Rough figures, taken from calculations and perturbed at random

## beta-Ga2O3 [C2/m], Ca_Ga-V_Ga complex
approximate HSE06 results
remark: Ca_Ga–v_Ga(-3) may not be converged; Ca_Ga–v_Ga can rearrange into a lower defect
E_C − ε(-1/-3): 1.62 eV

## α-quartz SiO2 [P3221], complex of S substituting for O and a F_i interstitial
approximate HSE06 results
remark: S_O–F_i(+3) can rearrange into a lower defect; S_O–F_i(+3) may not be converged; the host may rearrange around S_O–F_i(+3)
transition level below conduction band (+3/+1): 7.55 eV

## fluorite CaF2, Na on Ca's site next to a vacancy of Ca
approximate HSE06 results
remark: the host may rearrange around Na_Ca–v_Ca(-1)
-1/-2 thermodynamic level below the CBM: 7.11 eV